Estimated by a model fitted to DFT

fluorite-type NiSi2 (111)/tetragonal Bi2OS2 (001) interface / surrogate r2SCAN+rVV10 (remark: this method failed a lab check: work of separation) / work of separation: 0.52 J/m²
orthorhombic PtSi (100)/α-Ti3SiC2 (0001) interface / surrogate r2SCAN+rVV10 / work of separation: 4.49 J/m²
AlB2-type YSi2 (10-10)/rhombohedral MoB2 (01-12) interface / surrogate r2SCAN+rVV10 / work of separation: 2.87 J/m²
orthorhombic Ag2SiO3 (011)/rhombohedral Sr2NI (10-14) interface / surrogate r2SCAN+rVV10 / work of separation: 1.45 J/m²
orthorhombic NbB (010)/Chevrel-phase Mo3Te4 (10-11) interface / surrogate r2SCAN+rVV10 / work of separation: 2.61 J/m²
film of Mo (110) on Si2N2O (110) / surrogate r2SCAN+rVV10 (remark: this method failed its lab check) / work of separation: 2.53 J/m²
hexagonal PdTe (0001)/cubic LuMg (100) interface / surrogate r2SCAN+rVV10 / work of separation: 3.9 J/m²
rhombohedral LaAlO3 (01-12)/orthorhombic Bi2SiO5 (110) interface / surrogate r2SCAN+rVV10 / work of separation: 1.62 J/m²
Fd-3m SrPd2(111) on Fm-3m Pt(100) / surrogate r2SCAN+rVV10 / work of separation: 3.1 J/m²
D8m V5Si3 (101)/monoclinic ZnSiO3 (100) interface / surrogate r2SCAN+rVV10 (remark: this method failed a lab check: work of separation) / work of separation: 2.58 J/m²
P31c Ge3N4(10-10) on Pnma ScAlO3(100) / surrogate r2SCAN+rVV10 / work of separation: 1.5 J/m²
C2/c BiO2(100) on Cmc21 Zn2PN3(100) / surrogate r2SCAN+rVV10 / work of separation: 1.36 J/m²